{"compound": "Ga₂SnS", "space_group": "#122", "system": "T/K = 300", "method": "ML-r2SCAN+rVV10", "median lifetime (heat carriers) [ps]": 45}
{"compound": "AlVO₄", "space_group": "#14", "system": "T/K = 300", "method": "ML-DFT (r2SCAN)", "median lifetime (heat carriers) [ps]": 5}
{"compound": "Ba3SeS2", "space_group": "P2", "system": "at 300 K", "method": "ML-r2SCAN+rVV10", "median lifetime (heat carriers) [ps]": 25}
{"compound": "Ba₂SnB₄S₂O₁₅", "space_group": "#65", "system": "T/K = 300", "method": "ML-DFT (r2SCAN)", "median lifetime (heat carriers) [ps]": 2.0}
{"compound": "CaGa₂N₂", "space_group": "#166", "system": "T/K = 300", "method": "ML-DFT (r2SCAN)", "median lifetime (heat carriers) [ps]": 15}
{"compound": "I2O5", "space_group": "P21/c", "system": "at 300 K", "method": "ML-r2SCAN+rVV10", "median lifetime (heat carriers) [ps]": 4.2}
{"compound": "PaOBr3", "space_group": "C2/m", "system": "at 300 K", "method": "ML-r2SCAN+rVV10", "median lifetime (heat carriers) [ps]": 1.8}
{"compound": "Sr4ZnO5", "space_group": "Pnma", "system": "at 300 K", "method": "ML-DFT (r2SCAN)", "median lifetime (heat carriers) [ps]": 9}
{"compound": "KLiZn₂O₃", "space_group": "#136", "system": "T/K = 300", "method": "ML-DFT (r2SCAN)", "median lifetime (heat carriers) [ps]": 9}
{"compound": "Rb2Na2Si4Ge3O16", "space_group": "P1", "system": "at 300 K", "method": "ML-DFT (r2SCAN)", "median lifetime (heat carriers) [ps]": 2.3}
{"compound": "WAt2", "space_group": "P-3m1", "system": "at 300 K", "method": "ML-r2SCAN+rVV10", "median lifetime (heat carriers) [ps]": 23}
{"compound": "Cs₄CdBiSb₃As₂", "space_group": "#2", "system": "T/K = 300", "method": "ML-DFT (r2SCAN)", "median lifetime (heat carriers) [ps]": 9}
{"compound": "Be₃Cd₃S₂O₄", "space_group": "#160", "system": "T/K = 300", "method": "ML-DFT (r2SCAN)", "median lifetime (heat carriers) [ps]": 7}
{"compound": "La₃Si₂O₈Cl", "space_group": "#15", "system": "T/K = 300", "method": "ML-DFT (r2SCAN)", "median lifetime (heat carriers) [ps]": 3.5}
{"compound": "NaCa₃SbO₆", "space_group": "#167", "system": "T/K = 300", "method": "ML-DFT (r2SCAN)", "median lifetime (heat carriers) [ps]": 5}
{"compound": "BaBi4O9", "space_group": "P2/c", "system": "at 300 K", "method": "ML-DFT (r2SCAN)", "median lifetime (heat carriers) [ps]": 8}
{"compound": "ZnAs", "space_group": "P-1", "system": "at 300 K", "method": "ML-DFT (r2SCAN)", "median lifetime (heat carriers) [ps]": 19}
{"compound": "C₂₀H₁₄N₄", "space_group": "#2", "system": "T/K = 300", "method": "ML-DFT (r2SCAN)", "median lifetime (heat carriers) [ps]": 5}
{"compound": "CsEu₃O₅", "space_group": "#19", "system": "T/K = 300", "method": "ML-DFT (r2SCAN)", "median lifetime (heat carriers) [ps]": 13}
{"compound": "NaNb₃O₈", "space_group": "#11", "system": "T/K = 300", "method": "ML-DFT (r2SCAN)", "median lifetime (heat carriers) [ps]": 5}
{"compound": "AgZnInS₃", "space_group": "#8", "system": "T/K = 300", "method": "ML-DFT (r2SCAN)", "median lifetime (heat carriers) [ps]": 16}
{"compound": "HfTi₃Zn₈Se₄S₁₂", "space_group": "#2", "system": "T/K = 300", "method": "ML-DFT (r2SCAN)", "median lifetime (heat carriers) [ps]": 34}
{"compound": "Lu₂GeB₂O₈", "space_group": "#60", "system": "T/K = 300", "method": "ML-DFT (r2SCAN)", "median lifetime (heat carriers) [ps]": 22}
{"compound": "YCuS₂", "space_group": "#31", "system": "T/K = 300", "method": "ML-r2SCAN+rVV10", "median lifetime (heat carriers) [ps]": 8}
{"compound": "LiSr₃TaO₆", "space_group": "#67", "system": "T/K = 300", "method": "ML-DFT (r2SCAN)", "median lifetime (heat carriers) [ps]": 4}
{"compound": "NdGa₃O₆", "space_group": "#15", "system": "T/K = 300", "method": "ML-DFT (r2SCAN)", "median lifetime (heat carriers) [ps]": 10}
{"compound": "RbCdF₃", "space_group": "#62", "system": "T/K = 300", "method": "ML-r2SCAN+rVV10", "median lifetime (heat carriers) [ps]": 2.7}
{"compound": "YAuO₃", "space_group": "#167", "system": "T/K = 300", "method": "ML-DFT (r2SCAN)", "median lifetime (heat carriers) [ps]": 11}
{"compound": "SrLaAl₂H₁₁", "space_group": "#33", "system": "T/K = 300", "method": "ML-DFT (r2SCAN)", "median lifetime (heat carriers) [ps]": 10}
{"compound": "BaV₁₀O₁₅", "space_group": "#64", "system": "T/K = 300", "method": "ML-r2SCAN+U", "median lifetime (heat carriers) [ps]": 15}
{"compound": "MgSc₂SnO₆", "space_group": "#146", "system": "T/K = 300", "method": "ML-DFT (r2SCAN)", "median lifetime (heat carriers) [ps]": 18}
{"compound": "CdY₄As₄Se", "space_group": "#2", "system": "T/K = 300", "method": "ML-r2SCAN+rVV10", "median lifetime (heat carriers) [ps]": 15}